# A fitted model's guesses (not calculations)

ML-r2SCAN with HSE06 band edges predicts that Se on P's site in Mg2Si2AsP3 in C2 (remark: further charges may be stable) has an ε(0/−) − E_v of 2.0 eV.
ML-r2SCAN with HSE06 band edges gives Cr on Mg's site in MgGeO3 in R-3 (remark: further charges may be stable) an ε(0/−) − E_v of 5.9 eV.
ML-HSE gives Cu vacancy in Cu2SiS3 in Cc (remark: further charges may be stable) an ε(0/−) − E_v of 0.1 eV.
ML-r2SCAN with HSE06 band edges predicts that O-site N in B1 Dy1 O12 S3 in #15 (remark: further charges may be stable; 4f levels left out) has an ε(0/−) − E_v of 2.9 eV.
ML-HSE predicts that Hf-site Zr in F6 Hf1 Sr1 in #166 (remark: further charges may be stable) has an ε(0/−) − E_v of 8.1 eV.
ML-r2SCAN+rVV10 with HSE06 band edges predicts that a Te monovacancy in Ag1 B1 Te2 in #122 (remark: further charges may be stable) has an ε(0/−) − E_v of 0.7 eV.
ML-r2SCAN with HSE06 band edges gives Bi-site Pb in Bi4 O11 V2 in #2 (remark: further charges may be stable) an ε(0/−) − E_v of 0.9 eV.
ML-HSE gives P-site C in Ga1 In7 P8 in #216 (remark: further charges may be stable) an ε(0/−) − E_v of 0.0 eV.
ML-HSE gives O-site B in Bi1 O4 Sb1 in #15 (remark: further charges may be stable) an ε(0/−) − E_v of 3.0 eV.
ML-DD-RSH-CAM predicts that Ge on P's site in CdInPSe in R3m (remark: further charges may be stable) has an ε(0/−) − E_v of 0.6 eV.
ML-r2SCAN with HSE06 band edges predicts that As-site Ge in As2 Cu3 Rb3 in #166 (remark: further charges may be stable) has an ε(0/−) − E_v of 0.8 eV.
ML-DD-RSH-CAM gives Mg-site Li in As2 Mg3 O8 in #14 (remark: further charges may be stable) an ε(0/−) − E_v of 3.0 eV.
ML-r2SCAN with HSE06 band edges gives Y-site Mg in Ba2 C2 F3 O6 Y1 in #60 (remark: further charges may be stable) an ε(0/−) − E_v of 1.9 eV.
ML-r2SCAN+rVV10 with HSE06 band edges predicts that Mg-site Ga in Mg1 Se2 Zn1 in #8 (remark: further charges may be stable) has an ε(0/−) − E_v of 2.8 eV.
ML-HSE gives Cu-site Li in Cu2 S5 Sr2 Th1 in #12 (remark: further charges may be stable) an ε(0/−) − E_v of 1.6 eV.
ML-r2SCAN with HSE06 band edges predicts that O-site N in Mg12 O20 Ti3 Zr1 in #44 (remark: further charges may be stable) has an ε(0/−) − E_v of 1.7 eV.